Learned estimates of DFT results for materials that may not exist (not simulated directly):

- LiPrO2 (space group P21/c), Fe on Li's site: ML-HSE06 (remark: further charges may be stable; 4f levels left out) transition level above valence band (0/-1) 4.45 eV
- BaCuSi2P3 (space group P21/m, No. 11), S(P): ML-r²SCAN with HSE06 band edges (remark: further charges may be stable) transition level above valence band (0/-1) 1.19 eV
- InSiP3 (space group Pnma, No. 62), C(P): ML-HSE06 (remark: further charges may be stable) transition level above valence band (0/-1) 0.04 eV
- Cu2ZnSiTe2S2 (space group C2, No. 5), Li(Zn): ML-r²SCAN with HSE06 band edges (remark: further charges may be stable) transition level above valence band (0/-1) 0.06 eV
- scheelite CaWO4, H(i): ML-DD-RSH-CAM (remark: further charges may be stable) transition level above valence band (0/-1) 5.87 eV
- CuAlSnSe4 (space group I-4, No. 82), Bi(Se): ML-HSE06 (remark: further charges may be stable) transition level above valence band (0/-1) 1.14 eV
- Hg3Zn3Te2O12 (space group Ia-3d, No. 230), Zn(Te): ML-r²SCAN with HSE06 band edges (remark: further charges may be stable) transition level above valence band (0/-1) 0.94 eV
- BaSi7N10 (space group Pc, No. 7), Al(Si): ML-r²SCAN with HSE06 band edges (remark: further charges may be stable) transition level above valence band (0/-1) 1.20 eV
- CuInGeSe4 (space group I-4, No. 82), F(Se): ML-HSE06 (remark: further charges may be stable) transition level above valence band (0/-1) 1.12 eV
- Lu2TiO5 (space group Pnma), Zr on Lu's site: ML-DD-RSH-CAM (remark: further charges may be stable) transition level above valence band (0/-1) 6.15 eV
- GeRuO4 (space group C2/m, No. 12), Ge(Ru): ML-DD-RSH-CAM (remark: further charges may be stable) transition level above valence band (0/-1) 2.05 eV
- Sr3(BO3)As (space group P63/mmc, No. 194), O(As): ML-r²SCAN with HSE06 band edges (remark: further charges may be stable) transition level above valence band (0/-1) 2.45 eV
- ZnGa2S4 (space group I-4, No. 82), Li(Zn): ML-DD-RSH-CAM (remark: further charges may be stable) transition level above valence band (0/-1) 0.76 eV
- Na2GeS3 (space group Cmc21), Mn on Ge's site: ML-HSE06 (remark: further charges may be stable) transition level above valence band (0/-1) 1.45 eV
- Be2Ge2As3P (space group C2, No. 5), Mn(Be): ML-r²SCAN with HSE06 band edges (remark: further charges may be stable) transition level above valence band (0/-1) 1.37 eV
- Ag2SiSe3 (space group P21/c, No. 14), N(Se): ML-r²SCAN with HSE06 band edges (remark: further charges may be stable) transition level above valence band (0/-1) 0.14 eV